NiSO4(010) slab in P2/c
functional: an ML model of the study of adsorption in HSE06 (starting from r²SCAN's structures)
adsorption energy of H by HSE06: 0.61 eV

In0.8125Ga0.1875As/Al0.8125Ga0.1875As0.875P0.125 on InP(001)
functional: ML-HSE06 + spin-orbit coupling
remark: this method failed a lab check
hole barrier from the first layer into the second: 0.39 eV

LaNb3(AsO4)6 in R3
functional: ML-DFT-r2SCAN
remark: without LO-TO splitting
top optical phonon: 1045 cm-1

BaPd(010) (Cmcm)/SrAgP(0001) (P6_3/mmc) interface
functional: ML-r²SCAN+rVV10 with HSE06 band edges
remark: this method failed a lab check
electron barrier: 0.69 eV

Fe4Al3Si2 in P4/mmm, aluminum–iron anti-site defect pair, charge: 0
functional: ML-DFT-r2SCAN
energy to exchange two nearby atoms: 1.81 eV

BiH21C23N4Cl10 in P-1
functional: ML-r²SCAN+rVV10
hole mass: 6.2 m_e

Tm4Si2O7Te2Se in Fmm2
functional: ML-DFT-r2SCAN
remark: 4f levels left out
predicted band gap: 2.10 eV

ScTa2N2(11-20) slab in R-3m
functional: ML-DFT-r2SCAN
surface energy: 2.38 J/m2

Ti9C6Bi2 in P-31m, Bi and C on each other's sites, charge: 0
functional: ML-DFT-r2SCAN
energy to exchange two nearby atoms: 5.41 eV

Bi2Al4O9(010) (Pbam) deposited on Lu2O3(100) (Ia-3)
functional: ML-r²SCAN+rVV10 with HSE06 band edges
valence offset (film less substrate): 0.15 eV

ordered Mg0.125Zn0.875O in P3m1, point defect F(O)
functional: ML-DFT-HSE06
remark: further charges may be stable
transition level above valence band (0/-1): 3.20 eV

Sr5Cr3O12Cl in P63
functional: ML-r²SCAN+U
remark: without LO-TO splitting
top optical phonon: 909 cm-1

amorphous Ge15S34Sb51
functional: ML-r²SCAN+rVV10
remark: a learned potential made the glass
Young's modulus: 28.9 GPa

Sr3ErS4 in R-3m, (01-18) surface
functional: ML-DFT-r2SCAN
surface energy: 0.52 J/m2

CuAl(10-1) (C2/m) on a MgO(100) (Fm-3m) substrate
functional: ML-r²SCAN+rVV10
remark: this method failed a lab check
work of separation: 0.94 J/m²

two-layer ZnS
functional: ML-r²SCAN+rVV10
remark: this method failed a lab check
work of separation: 0.356 J/m²

CuMg2BS4 in I-42m, temperature: 300
functional: ML-DFT-r2SCAN
mean lattice thermal conductivity with one isotope of each element at 300 K by the Boltzmann equation in r2SCAN: 6.2 W/(m K)

Ni3B on top of 6H-SiC(0001)
functional: ML-DFT-r2SCAN
interface energy: 1.48 J/m²

K3Ag2F7 in I-4m2
functional: ML-DFT-HSE06
predicted band gap: 0.21 eV

amorphous Sb95W5 oxide
functional: ML-r²SCAN+rVV10
remark: a learned potential made the glass
formation energy: -1.45 eV/atom

Ni17S15(110) slab in Pm-3m
functional: ML-DFT-r2SCAN
adsorption energy of CO by r2SCAN: -1.49 eV

amorphous Sc0.72Si0.16Ti0.12O1.64
functional: ML-DFT-HSE06
remark: a learned potential made the glass
predicted gap with tail states: 4.70 eV

Li13Ga3Co2Si10HCl10(001) slab in P4mm
functional: ML-DFT-r2SCAN
surface energy: 0.12 J/m2

HgNiFeGaO5 in P-1
functional: ML-r²SCAN+U
energy of formation: -1.41 eV/atom

Zr3Au on top of CdS(10-10)
functional: ML-DFT-r2SCAN
interface energy: -1.01 J/m²

Zn4Cu5Ni2Au5 in Pmn21
functional: ML-DFT-r2SCAN
bulk modulus: 150 GPa

AuCa/a-ZrO2
functional: ML-DFT-r2SCAN
remark: a learned potential made the glass; this method failed a lab check
effective work function: 3.57 eV

ScCu7As in P4/nmm
functional: ML-DFT-PBEsol
shear modulus: 44.6 GPa

Y6Hg18Sb20SeO3(131) slab in C2/m
functional: ML-r²SCAN+rVV10
surface energy: 0.48 J/m2

amorphous Sb26Se74
functional: ML-r²SCAN with HSE06's shift
remark: a learned potential made the glass; this method failed a lab check
predicted Tauc gap: 1.20 eV

CaZn3Se4 in P2_1
functional: ML-r²SCAN+rVV10
shear modulus: 15.8 GPa

SrCa2YLu8 in P4/m
functional: ML-DFT-r2SCAN
shear modulus: 22.4 GPa